{"formula": "K3Au3Br4Cl6F2", "sg": "C2/c", "xc": "ML-r2SCAN+rVV10", "hole effective mass [m₀]": 4.0}
{"formula": "Mg6Sc12Zn3Te5Se10", "sg": "I-4m2", "xc": "ML-r2SCAN meta-GGA", "electrical resistivity at 300 K [μΩ·cm]": 53}
{"formula": "AgMnS2", "sg": "P63/mmc", "xc": "ML-r2SCAN meta-GGA", "electrical resistivity at 300 K [μΩ·cm]": 86}
{"formula": "La₃V₄Sc₂N₃", "sg": "#129", "xc": "ML-r2SCAN meta-GGA", "free-carrier plasma frequency [eV]": 2.33}
{"formula": "Be₁₅SrO₁₆", "sg": "#143", "xc": "ML-HSE06 hybrid DFT", "ε(0)": 9.0}
{"formula": "WCaON₂", "sg": "#2", "xc": "ML-r2SCAN meta-GGA", "hole effective mass [m₀]": 1.54}
{"formula": "amorphous Se93Nb7 oxide", "xc": "ML-r2SCAN meta-GGA", "remark": "a learned potential made the glass", "static dielectric constant ε_0": 11.2}
{"formula": "MgMoTeO6", "sg": "P-31c", "xc": "ML-r2SCAN meta-GGA", "formation energy per atom [eV per atom]": -1.84}